tetragonal TaSc5V2 (space group No. 139)
functional: ML-r2SCAN
mean sound speed: 2.89 km/s

monoclinic Hf3GaMo3N8 (space group No. 10)
functional: ML-r2SCAN
mean sound speed: 4.14 km/s

tetragonal MnRh3Sc4 (space group No. 123)
functional: ML-r2SCAN
mean sound speed: 3.30 km/s

monoclinic Ba2Zn2Sn2N (space group No. 12)
functional: ML-r2SCAN
mean sound speed: 2.33 km/s

rhombohedral Bi2AsP (space group No. 160)
functional: ML-r²SCAN+rVV10
mean sound speed: 1.86 km/s

C26H31FO3 (space group P21)
functional: ML-r²SCAN+rVV10
mean sound speed: 2.13 km/s

tetragonal Ba4Al4Ga12Ni3 (space group No. 107)
functional: ML-r2SCAN
mean sound speed: 2.72 km/s

monoclinic Ti8Zn4Co9Cu3 (space group No. 12)
functional: ML-r2SCAN
mean sound speed: 3.34 km/s

tetragonal Zn3S (space group No. 123)
functional: ML-r²SCAN+rVV10
mean sound speed: 2.22 km/s

tetragonal ScIr5Al4 (space group No. 123)
functional: ML-r2SCAN
mean sound speed: 3.28 km/s

Cr4CoCu3Ir18Pd6 (space group R3)
functional: ML-r2SCAN
mean sound speed: 3.08 km/s

ErAsPb (space group P63/mmc)
functional: ML-r2SCAN
mean sound speed: 2.00 km/s

tetragonal NdOs2Si2 (space group No. 139)
functional: ML-r2SCAN
mean sound speed: 3.24 km/s

hexagonal Hf5CoSb3 (space group No. 193)
functional: ML-r2SCAN
mean sound speed: 2.63 km/s

orthorhombic RuAlGa2 (space group No. 63)
functional: ML-r2SCAN
mean sound speed: 3.42 km/s

monoclinic LiAl5Te8 (space group No. 5)
functional: ML-r²SCAN+rVV10
mean sound speed: 2.26 km/s

Sc3CoAl2N (space group Fd-3m)
functional: ML-r2SCAN
mean sound speed: 5.27 km/s

Hf3Zr2 (space group Cmcm)
functional: ML-r2SCAN
mean sound speed: 2.54 km/s

hexagonal NbCrIr6 (space group No. 187)
functional: ML-r2SCAN
mean sound speed: 3.47 km/s

monoclinic Cu5Bi2Cl7 (space group No. 5)
functional: ML-r2SCAN
mean sound speed: 1.40 km/s

hexagonal Y2Ir9Ni6 (space group No. 191)
functional: ML-r2SCAN
mean sound speed: 2.91 km/s

TeYMg2Ag4 (space group R-3m)
functional: ML-r2SCAN
mean sound speed: 1.80 km/s

tetragonal Rb3CuO2 (space group No. 92)
functional: ML-r2SCAN
mean sound speed: 1.82 km/s

orthorhombic TaTe5 (space group No. 63)
functional: ML-r²SCAN+rVV10
mean sound speed: 1.44 km/s